Estimates, from a fitted model

compound | ML-estimated formation energy [eV atom⁻¹]
TaSb3Cl20 is -1.0
Co2BiO2 is -1.0
Gd0.94La0.06S1.007O0.015 is -2.3
K4PbS3 is -1.1
CsLiS is -1.4
Mg2Ta2O7 is -3.1
Sr2Zn3Pd4F24 is -2.2
Cs3Ag(MoO4)2 is -2.0
CsFe3F10 is -2.7
DyTaS4 (I41/acd) is -1.6
Ca4Fe6MoO16 is -2.3
W4Fe2O11 is -2.0
La4NClO4 is -3.3
MgAs is -0.59
Cr1.99Ti0.05Se3 is -0.71
AgCeF4 is -3.4